Estimates, from a fitted model

For each compound: ML-estimated index of refraction; ML-estimated band gap [eV]; ML-estimated formation enthalpy [eV/atom]; ML-estimated Debye θ [kelvin]; ML-estimated thermal conductivity [W m⁻¹ K⁻¹]
AgTi2(VO4)3, 2.31 2.02 -2.5 430 1.95
Lu3Cr5O12 (lutetium chromium oxide), 2.17 2.92 -3.0 530 5.4
As2HO8RbZn2, 1.61 4.62 -1.7 290 1.78
CuSrF6 (copper strontium fluoride), 1.67 2.57 -2.4 300 1.77
K3Li3Bi2F12 (potassium lithium bismuth fluoride), 1.52 4.76 -2.8 290 0.94
Ba2Nb2O7 (barium niobium oxide), 2.13 3.80 -3.2 370 1.30
DyTlTe2 (dysprosium thallium telluride), 3.26 0.95 -1.2 160 0.92
TlV3In2O12 (thallium vanadium indium oxide), 2.07 2.82 -2.1 360 3.85
Pb0.297Sr0.033Cd0.541C0.129F2 (space group Fm-3m), 1.62 5.90 -2.4 250 0.83
Mn2.3Ni0.7B2O6, 1.84 3.83 -2.3 530 3.60
Ba2NaInB4O10, 1.70 4.13 -2.8 360 1.82
NaBI4, 1.99 3.77 -0.55 100 0.75
Fe1.05Mn0.01Ge0.576Si0.384H6O6, 1.67 3.31 -1.4 500 1.90
RbZnCl3, 1.61 6.17 -1.8 170 0.72
Tl2FeS2O14H12 (space group P2_1/c), 1.62 3.30 -1.2 270 0.86
BiRhTeS1.2O4.8, 2.55 1.90 -1.1 260 1.83
Zn0.97Mg0.014Fe0.01Ca0.006CO2.7S0.3, 1.80 4.47 -1.6 440 2.61
K3VF6, 1.40 3.23 -3.2 320 1.62
GaCr2O3.91Cl0.09, 2.17 2.84 -2.3 560 6.0
NiH12Br4O2N2, 1.72 3.41 -0.72 250 1.06
Mg4As6Se19, 2.85 1.66 -0.43 190 1.56
Sr2Hf3S8 (strontium hafnium sulfide), 2.62 1.94 -2.0 270 1.59
Cl6Cu2Pd, 2.18 1.82 -0.71 170 1.91
Li4SnO4 (lithium tin oxide), 1.74 4.69 -2.2 560 5.01